Surrogate-model predictions

{"compound": "Cmcm YSi(010) on P21 Te2O5(001)", "method": "ML-estimated r²SCAN+rVV10", "remark": "this method failed a lab check: work of separation", "work of interfacial separation [J/m²]": 2.65}
{"compound": "monoclinic CuAl (001) on top of tetragonal AgLaOS (102)", "method": "ML-estimated r²SCAN+rVV10", "remark": "this method failed a lab check: work of separation", "work of interfacial separation [J/m²]": 1.79}
{"compound": "I4/mmm TiAl3(101) on Fm-3m RaF2(111)", "method": "ML-estimated r²SCAN+rVV10", "remark": "this method failed a lab check: work of separation", "work of interfacial separation [J/m²]": 0.9}
{"compound": "P-3m1 CaMg2Sb2(0001) on R-3m RbDyO2(10-11)", "method": "ML-estimated r²SCAN+rVV10", "work of interfacial separation [J/m²]": 0.77}
{"compound": "orthorhombic BaTiO3 (100) on top of orthorhombic Sb2Se3 (100)", "method": "ML-estimated r²SCAN+rVV10", "work of interfacial separation [J/m²]": 0.51}
{"compound": "cubic CdS (110) on top of orthorhombic SrSnO3 (010)", "method": "ML-estimated r²SCAN+rVV10", "work of interfacial separation [J/m²]": 1.09}
{"compound": "cubic Pd13Te3 (100) on top of orthorhombic Nb3B4 (001)", "method": "ML-estimated r²SCAN+rVV10", "work of interfacial separation [J/m²]": 4.97}
{"compound": "Pb(111) on PbWO4(001) (scheelite structure)", "method": "ML-estimated r²SCAN+rVV10", "remark": "this method failed a lab check: a work of adhesion's change between two substrates", "work of separation (WoS) [J/m²]": 0.47}
{"compound": "β-BaCu4S3 (011) on top of orthorhombic Au2O3 (110)", "method": "ML-estimated r²SCAN+rVV10", "work of interfacial separation [J/m²]": 2.61}
{"compound": "α-Pa (110) on top of orthorhombic Bi2TeO5 (100)", "method": "ML-estimated r²SCAN+rVV10", "remark": "this method failed a lab check: work of separation", "work of interfacial separation [J/m²]": 4.81}
{"compound": "L21 Co2FeAl (111) on top of 1T-PtTe2 (0001)", "method": "ML-estimated r²SCAN+rVV10", "work of interfacial separation [J/m²]": 2.61}
{"compound": "PbFCl-type NdSF (001) on top of trigonal CaI2 (0001)", "method": "ML-estimated r²SCAN+rVV10", "work of interfacial separation [J/m²]": 0.19}
{"compound": "hexagonal WS2 (0001) on top of rhombohedral LiCoO2 (0001)", "method": "ML-estimated r²SCAN+rVV10", "work of interfacial separation [J/m²]": 0.47}
{"compound": "rhombohedral Ni3Se2 (10-11) on top of cubic CsCl (110)", "method": "ML-estimated r²SCAN+rVV10", "remark": "this method failed a lab check: work of separation", "work of interfacial separation [J/m²]": 0.37}
{"compound": "β-Mo2N (001) on top of C15 MgCu2 (100)", "method": "ML-estimated r²SCAN+rVV10", "work of interfacial separation [J/m²]": 2.82}
{"compound": "Im-3m Na(110) on F-43m ZnSe(110)", "method": "ML-estimated r²SCAN+rVV10", "remark": "this method failed a lab check: work of separation", "work of interfacial separation [J/m²]": 0.69}